{"formula": "BaZnN3", "sg": "C2221", "xc": "ML-r2SCAN+rVV10", "bulk modulus [GPa]": 68}
{"formula": "ZnScNi4Ga2", "sg": "P-6m2", "xc": "ML-r²SCAN", "bulk modulus [GPa]": 143}
{"formula": "ZnB3SiP5", "sg": "C2221", "xc": "ML-r²SCAN", "predicted band gap [eV]": 0.99}
{"formula": "Sn/SiGe (Ge fraction 0.6875), pseudomorphic on Si(001)", "xc": "ML-HSE06 with spin–orbit coupling", "remark": "this method failed a lab check", "hole barrier from the first layer into the second [eV]": 0.44}
{"formula": "amorphous Al49Ta36Mg15 oxide", "xc": "ML-r²SCAN", "remark": "a learned potential made the glass", "static dielectric constant": 12.3}
{"formula": "Ti5Nb2Rh", "sg": "Fmm2", "xc": "ML-r2SCAN+rVV10", "bulk modulus [GPa]": 146}
{"formula": "a-Te-S-Ge (11 at.% S and 9 at.% Ge, balance Te)", "xc": "ML-r2SCAN+rVV10", "remark": "a learned potential made the glass", "formation energy [eV/atom]": 0.08}
{"formula": "Nb1 Se2 Zr3", "sg": "Cmmm", "xc": "ML-r²SCAN", "bulk modulus [GPa]": 117}
{"formula": "N4 Ni1 W1 Zr1", "sg": "P2/c", "case": "Mg_{i}", "xc": "an ML model of the study of a defect (r2SCAN, against HSE06's band edges)", "remark": "further charges may be stable", "defect's formation energy in mid-gap, under the growth that favours it [eV]": 1.23}
{"formula": "Cu1 Na1 Sr1", "sg": "P-3m1", "xc": "ML-r2SCAN, quasi-harmonic to first order", "mean linear thermal expansion at 300 K by r2SCAN [10⁻⁶/K]": 25.9}
{"formula": "Ba2 Ge1 O3", "sg": "P2_1/m", "case": "(001) face", "xc": "ML-r²SCAN", "ionization potential [eV]": 3.03}
{"formula": "AlGaN2(0001) with a VB overlayer", "xc": "ML-r2SCAN with HSE06 band edges", "remark": "this method failed a lab check", "electron barrier [eV]": 1.40}
{"formula": "Cu2 Ge1 Mn1 Nb4 O14", "sg": "R-3", "xc": "ML-r2SCAN+U", "formation energy [eV/atom]": -2.37}
{"formula": "CoSO3", "sg": "P21/m", "xc": "ML-r²SCAN", "electron effective mass [m_e]": 16.2}
{"formula": "Al1 Fe1 O6 S2 Ta2", "sg": "P-1", "xc": "ML-r2SCAN+rVV10", "formation energy [eV/atom]": -2.43}
{"formula": "PbBaDy4O8", "sg": "Pmc21", "xc": "ML-PBE0", "formation energy [eV/atom]": -3.18}